Learned estimates of DFT results for real and hypothetical materials (not calculations).

Within ML-r²SCAN with HSE06's shift, amorphous Ge48Sb23In5Te24 (remark: a learned potential made the glass; this method failed a lab check) is found to have a predicted band gap energy by the Tauc method of 0.27 eV.

Within ML-r²SCAN with HSE06's shift, amorphous Ta62Ge23Mg15 oxide (remark: a learned potential made the glass; this method failed a lab check) is found to have a predicted band gap energy by the Tauc method of 4.86 eV.

Within ML-r²SCAN with HSE06's shift, Sn–Te glass (5 at.% Sn and 95 at.% Te) (remark: a learned potential made the glass; this method failed a lab check) is found to have a predicted band gap energy by the Tauc method of 0.37 eV.

Within ML-r²SCAN with HSE06's shift, SiAlTiBOx glass (Si:Al:Ti:B = 39:28:24:9) (remark: a learned potential made the glass; this method failed a lab check) is found to have a predicted band gap energy by the Tauc method of 4.52 eV.

Ge–As–Se glass (2 at.% Ge, 25 at.% As and 73 at.% Se) was studied in ML-r²SCAN with HSE06's shift (remark: a learned potential made the glass; this method failed a lab check), where its predicted band gap energy by the Tauc method equals 1.56 eV.

Al-La-Hf-Si-O-N glass (cation ratio Al:La:Hf:Si = 59:19:11:11, N/(N+O) = 0.42) was studied in ML-r²SCAN with HSE06's shift (remark: a learned potential made the glass; this method failed a lab check), where its predicted band gap energy by the Tauc method equals 4.24 eV.

Within ML-r²SCAN with HSE06's shift, Ge–Si–As–Se glass (38 at.% Ge, 33 at.% Si, 4 at.% As and 25 at.% Se) (remark: a learned potential made the glass; this method failed a lab check) is found to have a predicted band gap energy by the Tauc method of 0.90 eV.

HfYOx glass (Hf:Y = 73:27) was studied in ML-r²SCAN with HSE06's shift (remark: a learned potential made the glass; this method failed a lab check), where its predicted band gap energy by the Tauc method equals 5.50 eV.

Ti-Zr-Zn-Si-O-N glass (cation ratio Ti:Zr:Zn:Si = 63:20:14:3, N/(N+O) = 0.64) was studied in ML-r²SCAN with HSE06's shift (remark: a learned potential made the glass; this method failed a lab check), where its predicted band gap energy by the Tauc method equals 2.82 eV.

Ti-Ca-O-N glass (cation ratio Ti:Ca = 85:15, N/(N+O) = 0.74) was studied in ML-r²SCAN with HSE06's shift (remark: a learned potential made the glass; this method failed a lab check), where its predicted band gap energy by the Tauc method equals 2.84 eV.

Within ML-r²SCAN with HSE06's shift, Ge–As–Se–S glass (17 at.% Ge, 27 at.% As, 35 at.% Se and 21 at.% S) (remark: a learned potential made the glass; this method failed a lab check) is found to have a predicted band gap energy by the Tauc method of 1.72 eV.

amorphous Mo45Al45Ge10 oxide was studied in ML-r²SCAN with HSE06's shift (remark: a learned potential made the glass; this method failed a lab check), where its predicted band gap energy by the Tauc method equals 4.14 eV.

Within ML-r²SCAN with HSE06's shift, SiLaOx glass (Si:La = 52:48) (remark: a learned potential made the glass; this method failed a lab check) is found to have a predicted band gap energy by the Tauc method of 6.28 eV.

Within ML-r²SCAN with HSE06's shift, Si–Te–Se glass (23 at.% Si, 14 at.% Te and 63 at.% Se) (remark: a learned potential made the glass; this method failed a lab check) is found to have a predicted band gap energy by the Tauc method of 1.52 eV.

Within ML-r²SCAN with HSE06's shift, Si-Ba-B-O-N glass (cation ratio Si:Ba:B = 67:18:15, N/(N+O) = 0.54) (remark: a learned potential made the glass; this method failed a lab check) is found to have a predicted band gap energy by the Tauc method of 4.69 eV.

titanium scandium oxide glass (Sc/(Ti+Sc) = 0.21) was studied in ML-r²SCAN with HSE06's shift (remark: a learned potential made the glass; this method failed a lab check), where its predicted band gap energy by the Tauc method equals 4.10 eV.

Si–As–Te glass (46 at.% Si, 21 at.% As and 33 at.% Te) was studied in ML-r²SCAN with HSE06's shift (remark: a learned potential made the glass; this method failed a lab check), where its predicted band gap energy by the Tauc method equals 1.10 eV.

Si-Al-O-N glass (cation ratio Si:Al = 95:5, N/(N+O) = 0.05) was studied in ML-r²SCAN with HSE06's shift (remark: a learned potential made the glass; this method failed a lab check), where its predicted band gap energy by the Tauc method equals 7.05 eV.

amorphous Al53Lu37Si10 oxide was studied in ML-r²SCAN with HSE06's shift (remark: a learned potential made the glass; this method failed a lab check), where its predicted band gap energy by the Tauc method equals 5.68 eV.

Si-B-O-N glass (cation ratio Si:B = 58:42, N/(N+O) = 0.43) was studied in ML-r²SCAN with HSE06's shift (remark: a learned potential made the glass; this method failed a lab check), where its predicted band gap energy by the Tauc method equals 5.17 eV.

Within ML-r²SCAN with HSE06's shift, amorphous Si42Yb34Ti24 oxide (remark: a learned potential made the glass; this method failed a lab check) is found to have a predicted band gap energy by the Tauc method of 4.43 eV.

strontium niobium oxide glass (Nb/(Sr+Nb) = 0.24) was studied in ML-r²SCAN with HSE06's shift (remark: a learned potential made the glass; this method failed a lab check), where its predicted band gap energy by the Tauc method equals 4.48 eV.

P-B-Y-O-N glass (cation ratio P:B:Y = 35:33:32, N/(N+O) = 0.4) was studied in ML-r²SCAN with HSE06's shift (remark: a learned potential made the glass; this method failed a lab check), where its predicted band gap energy by the Tauc method equals 4.74 eV.

amorphous Nb96Ta4 oxide was studied in ML-r²SCAN with HSE06's shift (remark: a learned potential made the glass; this method failed a lab check), where its predicted band gap energy by the Tauc method equals 4.14 eV.